These calculated values have been blurred a little, so none is exact

zinc-blende GaAs (F-43m), vacancy on the Ga sublattice and one O atom in place of a host As atom side by side by approximate HSE06 (remark: v_Ga can rearrange into a lower defect) => binding energy (positive if they attract) (Fermi level at mid-gap) 1.81 eV
alpha-quartz SiO2 (P3221), nearest-neighbour pair of one F atom in an interstitial position and the As_Si substitutional defect by approximate HSE06 (remark: F_i can rearrange into a lower defect) => reaction energy gain for As_Si(+1) + F_i(-1) → As_Si–F_i(0) 1.84 eV
monoclinic HfO2, 1NN complex of substitutional Lu on the Hf site with one Nb atom in place of a host Hf atom by approximate HSE06 => charge-conserving binding energy for Lu_Hf(-1) + Nb_Hf(+1) → Lu_Hf–Nb_Hf(0) 0.27 eV